Machine-learning estimates, not calculations

| compound | space group | case | theory | result |
|---|---|---|---|---|
| cubic GaAs | - | (Zn_Ga + N_i) complex | ML-predicted HSE06 | binding energy Eb (energy cost of separating the pair) for Fermi energy at the valence band edge 0.65 eV |
| β-Ga2O3 | C2/m | As on O's site next to La on Ga's site | ML-estimated HSE06 | binding energy Eb (energy cost of separating the pair) for (As_O-La_Ga)[-] formed from As_O[-] + La_Ga[0] -0.16 eV |
| m-HfO2 | - | (Y_Hf + O_i) complex | ML-estimated HSE06 | binding energy Eb (energy cost of separating the pair) for (Y_Hf-O_i)[3-] formed from Y_Hf[-] + O_i[2-] -0.07 eV |
| 4H-SiC | P63mc | (Ga_Si + Co_i) complex | surrogate HSE06 | binding energy Eb (energy cost of separating the pair) for (Ga_Si-Co_i)[+] formed from Ga_Si[-] + Co_i[2+] 1.32 eV |
| monoclinic ZrO2 | P21/c | Ba on Zr's site next to Cl on O's site | estimated HSE06 | binding energy Eb (energy cost of separating the pair) for (Ba_Zr-Cl_O)[+] formed from Ba_Zr[0] + Cl_O[+] 0.87 eV |
| cassiterite (SnO2) | - | (Hf_Sn + Ti_Sn) complex | ML-HSE06 | binding energy Eb (energy cost of separating the pair) for (Hf_Sn-Ti_Sn)[+] formed from Hf_Sn[0] + Ti_Sn[+] 0.25 eV |
| wurtzite AlN | - | (Na_Al + Se_N) complex | ML-HSE06 | binding energy Eb (energy cost of separating the pair) for (Na_Al-Se_N)[2+] formed from Na_Al[+] + Se_N[+] 2.32 eV |
| C-type Sc2O3 | - | (C_O + Cl_i) complex | estimated HSE06 | binding energy Eb (energy cost of separating the pair) for (C_O-Cl_i)[3+] formed from C_O[2+] + Cl_i[+] 2.03 eV |
| h-BN | P63/mmc | In on B's site next to O on N's site | surrogate HSE06 | binding energy Eb (energy cost of separating the pair) for Fermi energy at the conduction band edge 3.89 eV |
| wurtzite ZnO | - | pair made of a substitutional B impurity at the Zn site and a substitutional Ga impurity at the Zn site | ML-HSE06 | binding energy Eb (energy cost of separating the pair) for neutral pair from neutral constituents -0.47 eV |
| α-Al2O3 | - | (Be_Al + V_O) complex | surrogate HSE06 | binding energy Eb (energy cost of separating the pair) for (Be_Al-V_O)[+] formed from Be_Al[-] + V_O[2+] 2.01 eV |
| diamond cubic Si | - | (Be_i + C_i) complex | ML-HSE06 | binding energy Eb (energy cost of separating the pair) for Fermi energy at the conduction band edge 1.99 eV |
| diamond-cubic Ge | - | (F_Ge + P_Ge) complex | surrogate HSE06 | binding energy Eb (energy cost of separating the pair) for Fermi energy at the valence band edge 0.46 eV |
| InGaZnO4 | P2/m | Li on Ga's site next to Zr on Zn's site, an ordered alloy | ML-estimated HSE06 | binding energy Eb (energy cost of separating the pair) for neutral pair from neutral constituents 5.71 eV |
| HfZrO4 | Pc | Sc on Zr's site next to Ta on Hf's site, an ordered alloy | ML-estimated HSE06 | binding energy Eb (energy cost of separating the pair) for (Sc_Zr-Ta_Hf)[4-] formed from Sc_Zr[-] + Ta_Hf[3-] -0.26 eV |
| hexagonal La2O3 | - | (Li_La + V_La) complex | surrogate HSE06 | binding energy Eb (energy cost of separating the pair) for (Li_La-V_La)[3-] formed from Li_La[2-] + V_La[-] 0.46 eV |
| wurtzite GaN | - | (Re_Ga + Ga_i) complex | ML-estimated HSE06 | binding energy Eb (energy cost of separating the pair) for Fermi energy at mid-gap 0.95 eV |
| zinc-blende AlAs | - | (Be_Al + K_Al) complex | ML-HSE06 | binding energy Eb (energy cost of separating the pair) for (Be_Al-K_Al)[2-] formed from Be_Al[-] + K_Al[-] 0.16 eV |
| ceria (CeO2) | Fm-3m | (P_Ce + Li_i) complex | surrogate HSE06 | binding energy Eb (energy cost of separating the pair) for (P_Ce-Li_i)[2-] formed from P_Ce[3-] + Li_i[+] 1.26 eV |
| rhombohedral LaAlO3 | R-3c | interstitial Ni next to interstitial vanadium (V, which isn't a vacancy) | ML-estimated HSE06 | binding energy Eb (energy cost of separating the pair) for neutral pair from neutral constituents 0.7 eV |
| quartz (SiO2) | P3221 | (P_O + H_i) complex | surrogate HSE06 | binding energy Eb (energy cost of separating the pair) for Fermi energy at mid-gap 3.02 eV |
| molybdenite (MoS2) | P63/mmc | (Li_Mo + Re_Mo) complex | ML-estimated HSE06 | binding energy Eb (energy cost of separating the pair) for (Li_Mo-Re_Mo)[0] formed from Li_Mo[-] + Re_Mo[+] 0.71 eV |
| anatase (TiO2) | - | (Mg_Ti + Se_O) complex | estimated HSE06 | binding energy Eb (energy cost of separating the pair) for neutral pair from neutral constituents 2.35 eV |
| bixbyite In2O3 | Ia-3 | (As_O + P_In) complex | ML-estimated HSE06 | binding energy Eb (energy cost of separating the pair) for neutral pair from neutral constituents 2.68 eV |
| hafnon (HfSiO4) | - | (Be_Si + V_Si) complex | estimated HSE06 | binding energy Eb (energy cost of separating the pair) for neutral pair from neutral constituents 1.4 eV |
| zinc-blende InP | - | (Cd_In + Na_In) complex | ML-HSE06 | binding energy Eb (energy cost of separating the pair) for neutral pair from neutral constituents 0.46 eV |
| rutile GeO2 | P42/mnm | (Te_O + H_i) complex | ML-estimated HSE06 | binding energy Eb (energy cost of separating the pair) for (Te_O-H_i)[+] formed from Te_O[0] + H_i[+] 0.23 eV |
| ZrSiO4 | I41/amd | Cl on O's site next to Na on Zr's site | estimated HSE06 | binding energy Eb (energy cost of separating the pair) for (Cl_O-Na_Zr)[0] formed from Cl_O[+] + Na_Zr[-] 1.49 eV |
| zinc-blende ZnS | F-43m | (W_Zn + V_Zn) complex | ML-predicted HSE06 | binding energy Eb (energy cost of separating the pair) for Fermi energy at the valence band edge 0.16 eV |
| zinc-blende SiGe | F-43m | Ta on Ge's site next to interstitial Na, an ordered alloy | surrogate HSE06 | binding energy Eb (energy cost of separating the pair) for (Ta_Ge-Na_i)[0] formed from Ta_Ge[+] + Na_i[+] + 2 e⁻ 0.21 eV |
| wurtzite BeO | P63mc | (Mg_Be + S_O) complex | ML-predicted HSE06 | binding energy Eb (energy cost of separating the pair) for (Mg_Be-S_O)[+] formed from Mg_Be[0] + S_O[+] 0.46 eV |
| tungstenite (WS2) | P63/mmc | (La_W + Se_S) complex | surrogate HSE06 | binding energy Eb (energy cost of separating the pair) for (La_W-Se_S)[+] formed from La_W[+] + Se_S[0] 0.17 eV |